Estimates, from a fitted model

For each compound: ML-estimated lattice constant a [Å]; ML-estimated formation enthalpy [eV/atom]
Sr₂ZnSO₆ (Fm3̄m) | 6.8, -2.5
Tl0.8Zn0.2 (P63/mmc) | 4.40, 0.01
EuCdSn (P6̄2m) | 5.53, -0.61
LiFe₃H₆Se₂O₁₄ (R3̄m) | 6.27, -1.3
Ho₁.₆Tb₀.₄NiAl₄Ge₂ (I4/mmm) | 4.21, -0.69
GaTl₂F₆ (Fm3̄m) | 7.3, -2.4
CsFeO2 (R-3m) | 4.94, -1.8
InAsH5NO5 (P43212) | 7.7, -1.1
NdNiAl (P-62m) | 7.3, -0.53
InAl(CoO3)2 (R-3) | 5.02, -2.0
Al9SiAu3 (P63/mmc) | 6.20, -0.31
WSi₁.₉₈Al₀.₀₂ (I4/mmm) | 3.17, -0.32
Ga₇O (R3̄m) | 7.3, -0.39
NaAl₀.₉₈Ga₀.₀₂Si (P4/nmm) | 4.21, -0.20
TaLuGa (P6₃/mmc) | 4.82, -0.43
CaY₀.₃₂F₂ (Fm3̄m) | 7.3, -3.9